According to ML-r2SCAN+rVV10, trigonal CaMg₂Sb₂(101̄1) grown on tetragonal ZnSnP₂(110) has a shortest nearest-neighbour distance across the interface of 2.49 Å.